All results below come from a machine-learned surrogate that estimates what the named method would give; none is a calculation or measurement. Some random noise has been added.

Within surrogate HSE06 hybrid DFT, the binding energy of the complex (positive = bound) for neutral pair from neutral constituents for the Mo-Pt pair (Moᵢ–Ptᵢ) in h-BN comes to 2.1 eV.
For phosphorus incorporated on the gallium sublattice adjacent to silicon incorporated on the nitrogen sublattice in alpha-GaN, the pair binding energy for neutral defects (isolated defects minus complex) at the surrogate HSE06 hybrid DFT level of theory is about 3.29 eV.
Property: work of adhesion (energy per area to part the interface into relaxed surfaces, leaving the impurity where the energy is lower); system: Tl(0001) deposited over aluminum at a coverage of 1.54 ML on Pd$_2$Si(0001) (Fe2P type) (remark: not checked against measurements); surrogate r2SCAN meta-GGA value: 0.8 J/m².
Result for vanadium at an interstitial site neighboring substitutional Be in diamond cubic Si, surrogate HSE06 hybrid DFT level, binding energy (positive if they attract) (between neutral defects): 2.5 eV.
Result for the lithium-oxygen pair (Li_{i}–O_{i}) in zinc blende SiGe (alloy with ordered site occupancy), surrogate HSE06 hybrid DFT level, binding energy of the complex (positive = bound) for neutral pair from neutral constituents: 0.6 eV.
For the cobalt–tin complex (Co_Ge–Sn_Si) in zinc-blende Si0.5Ge0.5 (ordered alloy), the pair binding energy for neutral defects (positive if bound) expected from surrogate HSE06 hybrid DFT is about 0.1 eV.
Next is the W(110)/B-ended HfB$_2$(0001) (aluminium diboride type) junction incorporating a sheet density of 1.3e15 boron atoms per cm² (remark: this method has passed no lab check, and failed one on pairs that react), where surrogate r2SCAN+rVV10 puts the relaxed work of separation at 4.2 J/m².
The surrogate HSE06 hybrid DFT functional places the capture energy (drop in energy on adding one neutral interstitial to the neutral cluster) for the AsV cluster in α-Ge after capturing an interstitial manganese atom at 3.6 eV.
Applied to Be(0001) bonded to B-ended NbB$_2$(0001) (aluminium diboride type) with magnesium at a dose of 8.6e14 cm^-2 in between (remark: not checked against measurements), surrogate r2SCAN meta-GGA gives the impurity-modified work of separation as about 1.8 J/m².
Surrogate HSE06 hybrid DFT puts the complex binding energy (positive = bound) for neutral defects for the C_{O}–Cu_{i} pair in bixbyite indium oxide at 1.88 eV.
For a system consisting of a P–Na defect pair (P$_{\mathrm{O}}$–Na$_{\mathrm{i}}$) in cubic Cu$_2$O (Pn-3m), the surrogate HSE06 hybrid DFT pair binding energy (isolated defects minus complex) for neutral defects is 1.3 eV.
Method: surrogate HSE06 hybrid DFT; property: interstitial binding energy (relative to the existing neutral cluster and a distant neutral interstitial, positive if bound); structure: a vacant site bordered by three Si in substitutional positions in diamond-cubic Ge (Fd-3m) with platinum at an interstitial site attached; value: 4.9 eV.
Within the surrogate HSE06 hybrid DFT approximation, the pairing energy for neutral pair from neutral constituents (isolated defects minus complex) for the Cu–O complex (Cu<sub>i</sub>–O<sub>Ge</sub>) in Ge takes the value about 1.6 eV.
Checked the surrogate r2SCAN+rVV10 relaxed work of separation (cost per unit area of detaching the film, with the impurity on the more favourable face) for the Cu(111)/B-ended ZrB$_2$(0001) (aluminium diboride type) interface after the addition of oxygen at an areal density of 3.3 nm^-2 (remark: this method has passed no lab check, and failed one on pairs that react) and got about 3.1 J/m².
